A fitted model's guesses for possibly hypothetical materials

[ML-r2SCAN with HSE06 band edges] Ti5Ge3/H-terminated diamond(001) Schottky contact (remark: this method failed a lab check): Schottky barrier to the conduction band = 4.9 eV
[ML-r2SCAN with HSE06 band edges] ScAg on AlSb(110) (remark: this method failed a lab check): Schottky barrier to the conduction band = 0.7 eV
[ML-r2SCAN with HSE06 band edges] TaRu on CdSe(0001) (remark: this method failed a lab check): Schottky barrier to the conduction band = -0.4 eV
[ML-r2SCAN with HSE06 band edges] Ti3Sb/BP(110) Schottky contact (remark: this method failed a lab check): Schottky barrier to the conduction band = 1.2 eV
[ML-r2SCAN with HSE06 band edges] Hf5Ga3/Si(001) Schottky contact, with segregated B (remark: this method failed a lab check): Schottky barrier to the conduction band = 0.3 eV
[ML-r2SCAN with HSE06 band edges] Pd2As/Si(110) Schottky contact (remark: this method failed a lab check): Schottky barrier to the conduction band = 0.6 eV
[ML-r2SCAN with HSE06 band edges] Ca2In/AlN(10-10) Schottky contact (remark: this method failed a lab check): Schottky barrier to the conduction band = 2.6 eV
[ML-r2SCAN with HSE06 band edges] NbRh on ZnO(10-10) (remark: this method failed a lab check): Schottky barrier to the conduction band = -0.2 eV
[ML-r2SCAN with HSE06 band edges] Ag3Sb/Si(111) Schottky contact (remark: this method failed a lab check): Schottky barrier to the conduction band = 0.7 eV
[ML-r2SCAN with HSE06 band edges] NbGe2/AlSb(110) Schottky contact (remark: this method failed a lab check): Schottky barrier to the conduction band = 0.9 eV
[ML-r2SCAN with HSE06 band edges] Au5Sn on SiGe(001) (remark: this method failed a lab check): Schottky barrier to the conduction band = 0.8 eV
[ML-r2SCAN with HSE06 band edges] YAg on O-terminated diamond(001) (remark: this method failed a lab check): Schottky barrier to the conduction band = 4.1 eV
[ML-r2SCAN with HSE06 band edges] TiIr/F-terminated diamond(111) Schottky contact (remark: this method failed a lab check): Schottky barrier to the conduction band = 0.7 eV
[ML-r2SCAN with HSE06 band edges] Ti3Au/6H-SiC(000-1) Schottky contact (remark: this method failed a lab check): Schottky barrier to the conduction band = 0.8 eV
[ML-r2SCAN with HSE06 band edges] ScSi/O-terminated diamond(111) Schottky contact (remark: this method failed a lab check): Schottky barrier to the conduction band = 3.2 eV
[ML-r2SCAN with HSE06 band edges] TaAl3/InGaP2(001) Schottky contact (remark: this method failed a lab check): Schottky barrier to the conduction band = 0.6 eV
[ML-r2SCAN with HSE06 band edges] ZrW2/Si(001) Schottky contact, with segregated Se (remark: this method failed a lab check): Schottky barrier to the conduction band = 0.3 eV
[ML-r2SCAN with HSE06 band edges] PtTe2/Ge(110) Schottky contact (remark: this method failed a lab check): Schottky barrier to the conduction band = 0.6 eV
[ML-r2SCAN with HSE06 band edges] Rh2Si/GaN(000-1) Schottky contact (remark: this method failed a lab check): Schottky barrier to the conduction band = 1.1 eV
[ML-r2SCAN with HSE06 band edges] CuAl on diamond(110) (remark: this method failed a lab check): Schottky barrier to the conduction band = 4.4 eV
[ML-r2SCAN with HSE06 band edges] Ta2Co on GaN(000-1) (remark: this method failed a lab check): Schottky barrier to the conduction band = 0.8 eV
[ML-r2SCAN with HSE06 band edges] HfSn/GaN(10-10) Schottky contact (remark: this method failed a lab check): Schottky barrier to the conduction band = 0.5 eV
[ML-r2SCAN with HSE06 band edges] CuAl on SiGe(001) (remark: this method failed a lab check): Schottky barrier to the conduction band = 0.7 eV
[ML-r2SCAN with HSE06 band edges] YAg on Ge(110) (remark: this method failed a lab check): Schottky barrier to the conduction band = 0.5 eV